Surrogate-model predictions

{"compound": "ZnTe", "system": "sulfur diffusing interstitially, +2 charge state", "method": "ML-predicted HSE06", "migration barrier [eV]": 0.78}
{"compound": "monoclinic ZrO2", "system": "migration of the Mn_Zr–v_Zr pair, -1 charge state", "method": "ML-predicted r²SCAN", "migration barrier [eV]": 2.91}
{"compound": "InP", "system": "germanium diffusing interstitially, +4 charge state", "method": "estimated r²SCAN", "migration barrier [eV]": 1.96}
{"compound": "rutile TiO2", "system": "fluorine diffusing interstitially, +1 charge state", "method": "surrogate HSE06", "migration barrier [eV]": 1.99}
{"compound": "α-quartz SiO2", "system": "hydrogen diffusing interstitially, -1 charge state", "method": "ML-estimated r²SCAN", "migration barrier [eV]": 0.77}
{"compound": "4H-SiC", "system": "migration of the Fe_Si–v_Si pair, +1 charge state", "method": "surrogate r²SCAN", "migration barrier [eV]": 4.88}
{"compound": "ZnSe", "system": "molybdenum diffusing interstitially, +2 charge state", "method": "estimated r²SCAN", "migration barrier [eV]": 0.97}
{"compound": "orthorhombic NiSi", "system": "migration of the N_Ni–v_Ni pair", "method": "ML-estimated r²SCAN", "migration barrier [eV]": 2.2}
{"compound": "GaAs", "system": "chromium diffusing interstitially, +3 charge state", "method": "ML-predicted r²SCAN", "migration barrier [eV]": 1.31}
{"compound": "Y2O3", "space_group": "Ia-3", "system": "S migration by the interstitial mechanism, bixbyite, charge -2", "method": "surrogate r²SCAN", "migration barrier [eV]": 1.73}
{"compound": "Al", "system": "oxygen diffusing interstitially", "method": "estimated r²SCAN", "migration barrier [eV]": 0.96}
{"compound": "β-Ga2O3", "system": "silicon diffusing interstitially, neutral", "method": "surrogate r²SCAN", "migration barrier [eV]": 0.62}